At the ML-r2SCAN+rVV10 level, H21C40Br3N14 (P21/c, #14) shows an energy offset of the second conduction band from the first of 0.01 eV.

According to ML-r2SCAN+rVV10, K3Ba7GeAs7 (P-31c) has an energy offset of the second conduction band from the first of 0.27 eV.

According to ML-r2SCAN, ScO(OH) (P21/m, #11) has an energy offset of the second conduction band from the first of 0.17 eV.

According to ML-r2SCAN+rVV10, TlPbBr3 (Cm, #8) has an energy offset of the second conduction band from the first of 0.44 eV.

According to ML-r2SCAN+rVV10, BeI2 (P3m1, #156) has an energy offset of the second conduction band from the first of 0.55 eV.

According to ML-r2SCAN, Au2B2SeS3 (C2) has an energy offset of the second conduction band from the first of 0.76 eV.

According to ML-r2SCAN+rVV10, SeBr3Cl (Pmn21, #31) has an energy offset of the second conduction band from the first of 0.00 eV.

According to ML-r2SCAN+rVV10, C20H24P4O6 (P-1, #2) has an energy offset of the second conduction band from the first of 0.06 eV.

According to ML-r2SCAN+rVV10, KAgSn2Br6 (P1, #1) has an energy offset of the second conduction band from the first of 0.23 eV.

According to ML-r2SCAN+rVV10, Li2BeGeTe4 (I-42m, #121) has an energy offset of the second conduction band from the first of 2.51 eV.

At the ML-r2SCAN+rVV10 level, Ca3GeO4(O2) (Cmc21, #36) shows an energy offset of the second conduction band from the first of 0.16 eV.

At the ML-r2SCAN+rVV10 level, Gd10Sb4Te3S22 (P-1, #2) shows an energy offset of the second conduction band from the first of 0.07 eV.

At the ML-r2SCAN level, NaBe2In3F8 (P-3m1, #164) shows an energy offset of the second conduction band from the first of 1.10 eV.

At the ML-r2SCAN+rVV10 level, BaCaSn2Se4 (P4mm) shows an energy offset of the second conduction band from the first of 0.18 eV.

According to ML-r2SCAN+rVV10, CaIn2Se4 (Fddd) has an energy offset of the second conduction band from the first of 0.32 eV.

According to ML-r2SCAN, Rb2Ti2Sn2O7 (P-3m1, #164) has an energy offset of the second conduction band from the first of 0.67 eV.

At the ML-r2SCAN+rVV10 level, C7H5CuN5O3 (P-1, #2) shows an energy offset of the second conduction band from the first of 0.17 eV.

According to ML-r2SCAN+rVV10, Sr4La2SiO3 (I4/mmm, #139) has an energy offset of the second conduction band from the first of 0.14 eV.

According to ML-r2SCAN+rVV10, CsNa2CuBr4 (Cmcm, #63) has an energy offset of the second conduction band from the first of 0.67 eV.

At the ML-r2SCAN+rVV10 level, C19H15N2Pt (P-1, #2) shows an energy offset of the second conduction band from the first of 0.60 eV.

According to ML-r2SCAN, Cu2CdSiSe4 (I-42m, #121) has an energy offset of the second conduction band from the first of 1.33 eV.

According to ML-r2SCAN, Na2CO3 (P63/mmc, #194) has an energy offset of the second conduction band from the first of 1.45 eV.

According to ML-r2SCAN, K2PaTaO6 (Fm-3m, #225) has an energy offset of the second conduction band from the first of 0.00 eV.

At the ML-r2SCAN level, K5ReS6 (C2/m) shows an energy offset of the second conduction band from the first of 0.19 eV.

At the ML-r2SCAN level, Ag2Al2Bi2O7 (P-3m1, #164) shows an energy offset of the second conduction band from the first of 1.15 eV.

According to ML-r2SCAN+rVV10, KPHS3 (C2/m, #12) has an energy offset of the second conduction band from the first of 0.66 eV.

At the ML-r2SCAN level, Ra3GeO5 (I4/mcm, #140) shows an energy offset of the second conduction band from the first of 1.21 eV.

At the ML-r2SCAN+rVV10 level, Cu2Ga2S7Cl8 (C2/c) shows an energy offset of the second conduction band from the first of 0.00 eV.

According to ML-r2SCAN, BaZr5O11 (P21/c, #14) has an energy offset of the second conduction band from the first of 0.05 eV.

At the ML-r2SCAN level, Fr2YAgF6 (Fm-3m, #225) shows an energy offset of the second conduction band from the first of 2.47 eV.

At the ML-r2SCAN level, Ra2Sr4Sc4Fe2O15 (C2, #5) shows an energy offset of the second conduction band from the first of 0.08 eV.

At the ML-r2SCAN level, Ca6GeO8 (Fm-3m, #225) shows an energy offset of the second conduction band from the first of 2.27 eV.